Machine-learning estimates, not calculations

Crystal, Theory, Remark, Ideal work of separation [J/m²]
SrF₂(110)/Si₃Ge(110) [diamond structure (100)] interface, surrogate r2SCAN+rVV10, -, 0.72
Pm-3m HfRu(110) on Pm-3n V3Sb(110), surrogate r2SCAN+rVV10, -, 4.46
V(100)/MgCl₂(0001) interface, surrogate r2SCAN+rVV10, this method failed a lab check: work of separation, 0.33
RhSi(110)/Ti(101̄0) interface, surrogate r2SCAN+rVV10, -, 4.3
Nb(111)/LaRh(001) interface, surrogate r2SCAN+rVV10, -, 3.08
Fe₄N(111)/SrTiO₃(100) interface, surrogate r2SCAN+rVV10, this method failed a lab check: work of separation, 2.05
V(110)/ZnO₂H₂(001) interface, surrogate r2SCAN+rVV10, this method failed a lab check: work of separation, 2.62
Cmcm InVO4(011) on Pnnm FeAs2(001), surrogate r2SCAN+rVV10, -, 1.47
Te(101̄0)/K₂Se₃(100) interface, surrogate r2SCAN+rVV10, -, 0.32
WC(112̄0)/AlF₃(101̄1) interface, surrogate r2SCAN+rVV10, this method failed a lab check: work of separation, 1.06
Cmcm ZrTe5(010) on Fd-3m Si(111), surrogate r2SCAN+rVV10, this method failed a lab check: work of separation, 0.9
P42/ncm AuBr(001) on Pnma BaCl2(100), surrogate r2SCAN+rVV10, -, 0.15
Fe₃C(110)/Li₃Sb(111) interface, surrogate r2SCAN+rVV10, this method failed a lab check: work of separation, 1.54
NbAs₂(001)/MoSi₂(110) interface, surrogate r2SCAN+rVV10, -, 3.05
P63/m Nb3S4(10-10) on Cmcm NbB(010), surrogate r2SCAN+rVV10, -, 3.02
TaO₂(100)/TiW(110) [bcc (110)] interface, surrogate r2SCAN+rVV10, -, 2.81